# ML estimates (not simulated directly)

Crystal; Space group; System; Method; Remark; Result
NiIr2Zn; I4/mmm; -; ML-DFT-r2SCAN; -; plasma energy ħω_p 5.14 eV
Nb(110) on top of B-terminated aluminium diboride-type AlB2(0001); -; -; ML-r2SCAN+rVV10; this method failed a lab check; W_sep 5.46 J m⁻²
hexagonal WS2(0001)/hexagonal AlN(11-20) junction; -; -; ML-r2SCAN+rVV10; this method failed a lab check; W_sep 0.39 J m⁻²
ScHf2N(130) surface; C222_1; -; ML-DFT-r2SCAN; -; r²SCAN ΔE_ads(Cl) -3.34 eV
amorphous Al91Sr9 oxide; -; -; ML-DFT-r2SCAN; a learned potential made the glass; static k value 8.8
CrIr2O7(10-4) surface; P2_1/c; -; ML-r2SCAN+rVV10; -; workfunction 6.44 eV
orthorhombic Rb2P3(011) deposited on cubic In2O3(100); -; -; ML-r2SCAN+rVV10 with HSE06 band edges; -; valence band offset ΔEv (positive if lower in the substrate) 2.81 eV
Ga6Sb3AsP2; C2/c; arsenic self-interstitial; ML-DFT-HSE06; further charges may be stable; transition level ε(+/0) measured from the VBM 0.24 eV
MgZr2In; I4/mmm; -; ML-DFT-r2SCAN; -; plasma energy ħω_p 3.46 eV
amorphous 60.2SiO2–26.1GeO2–8P2O5–5.7B2O3 (mol%); -; -; ML-r2SCAN with HSE06's shift; "a learned potential made the glass; this method failed a lab check"; predicted optical band gap (Tauc) 6.01 eV
LaSrAuSi3; Fmmm; -; ML-DFT-r2SCAN; -; plasma energy ħω_p 2.88 eV
amorphous 87.7SiO2–7B2O3–5.3CaO (mol%); -; -; ML-r2SCAN+rVV10; a learned potential made the glass; energy of formation -2.94 eV atom⁻¹
W3Nb on amorphous ZrO2; -; -; ML-DFT-r2SCAN; a learned potential made the glass; work of adhesion Wad for rigid separation 3.28 J m⁻²
Y3Al8Sn4; P63mc; -; ML-DFT-r2SCAN; -; shear modulus 36.0 GPa
Sr2BN2F; Pnma; hydrogen interstitial, Δμ at the growth limit of lowest defect ΔHf; ML-r2SCAN with HSE06 band edges; further charges may be stable; defect formation energy E^f for a mid-gap Fermi level 1.14 eV
Fm-3m TiN(100) on P4/nmm LaOCl(001); -; -; ML-r2SCAN+rVV10; this method failed a lab check; W_sep 0.42 J m⁻²
amorphous 62.7Al2O3–30.5ZrO2–6.8Na2O (mol%); -; -; ML-r2SCAN with HSE06's shift; "a learned potential made the glass; this method failed a lab check"; predicted optical band gap (Tauc) 5.63 eV
BaPdF4; P4/mbm; F vacancy, in the growth that favours it most; ML-r2SCAN with HSE06 band edges; further charges may be stable; defect formation energy E^f for a mid-gap Fermi level 1.43 eV
Cu3Au(111)/1L GaSe junction; -; -; ML-r2SCAN+rVV10 with HSE06 band edges; this method failed a lab check; barrier height ΦBn 0.77 eV
RbTlCaO3; Cmcm; -; ML-r2SCAN0; -; static dielectric constant κ 11.1
PbInIrO6; P-31c; neutral Pb vacancy, Pb-rich; ML-DFT-r2SCAN; -; formation enthalpy 4.59 eV
CuOCN; P63mc; N on O's site; ML-DFT-HSE06; further charges may be stable; transition level ε(0/-) measured from the VBM 0.93 eV
NaSn2Br5(114) surface; I4/mcm; -; ML-r2SCAN+rVV10; -; surface energy 0.23 J m⁻²
ZrBe2C2; P-3m1; Be–C exchange defect, charge: 0; ML-DFT-r2SCAN; -; energy cost of swapping two nearby atoms 5.41 eV